# Predictions of a model fitted to DFT for real and hypothetical materials (not calculations)

ML-r2SCAN meta-GGA predicts that tetragonal Ra₂GdLiF₈ (I422, #97) has a maximum local magnetic moment of 6.9 μB.
ML-r2SCAN meta-GGA predicts that orthorhombic AuSc₃N (Imma, #74) has an average acoustic velocity of 3.47 km/s.
ML-r2SCAN + spin-orbit coupling gives rhombohedral Ho₂Cs₃Br₉ (R-3c, #167) a spin splitting of the conduction band of 0.0 meV.
ML-r2SCAN0 gives triclinic Th₅BeBa₂₄O₃₆ (P-1, #2) a cell volume per atom of 19.9 Å^3/atom.
ML-r2SCAN+U gives monoclinic Co₂CaO₆ (C2/m, #12) an estimated smallest direct gap of 1.17 eV.
ML-HSE06 + spin-orbit coupling gives the In₀.₆₂₅Al₀.₃₇₅As₀.₉₃₇₅Sb₀.₀₆₂₅/In₀.₆₂₅Al₀.₃₇₅P₀.₆₈₇₅Sb₀.₃₁₂₅ heterojunction, coherently strained to (001)-oriented InAs an estimated band gap of the first layer of 0.76 eV.
ML-HSE06 hybrid DFT predicts that orthorhombic AlMn₃NaSe₅ (Ama2, #40) has a min(E_non-FM) − E_FM of -116 meV per magnetic atom.
ML-r2SCAN meta-GGA gives rhombohedral As₂Ni₄Cu (R-3m, #166) a product of resistivity and electron mean free path along the least favourable axis of 16.9 ×10⁻¹⁶ Ω m².